In place of calculations or measurements, all entries below give a machine-learned model's estimate of what the named method would yield. Some random noise has been added.

What does estimated HSE06 give for the pairwise binding energy of the first-neighbour pair formed by a vacancy on the P sublattice and interstitial Mo in InP (remark: all defects neutral)? 2.2 eV.
For a system consisting of the defect in Ge made by adding an interstitial Co atom to the Bi2V complex (remark: all defects neutral), the estimated HSE06 interstitial trapping energy is 2.18 eV.
System: Ta-ended TaN(0001) (ε-TaN structure) covered first with an amount of S equivalent to 0.38 ML and then with Ag(111) (remark: this method has passed no lab check, and failed one on pairs that react); functional: estimated r2SCAN+rVV10; work of separation: 1.0 J/m².
For reference, the estimated HSE06 total cluster binding energy for a dopant-vacancy complex of composition BiTe3V in Ge (Fd-3m) (remark: all defects neutral) is about 8.3 eV.
For the binding energy (separated minus paired, all defects neutral) of Pd substituting for Si paired with a single Bi atom replacing N at nearest-neighbour distance in Si3N4 (P63/m), estimated HSE06 yields 4.88 eV.
Within estimated HSE06, the total binding energy (neutral cluster relative to all its separate neutral parts, positive if bound) for the vacancy-dopant cluster Be2Bi2V in Si comes to 6.92 eV.
Turning to a monovacancy with two C substituted in its first shell in Ge (Fd-3m) after capturing a single Ta interstitial, the estimated HSE06 neutral-interstitial binding energy amounts to 5.4 eV.
Entry for the V_P defect and Li occupying one Ga site side by side in GaP (F-43m): estimated HSE06 pair binding energy (energy of the isolated neutral defects minus that of the neutral pair) = 2.9 eV.
Modelling substitutional C on the N site adjacent to Ga substituting for B in cubic BN (remark: all defects neutral) with estimated HSE06, one finds that the pairwise binding energy is 0.8 eV.
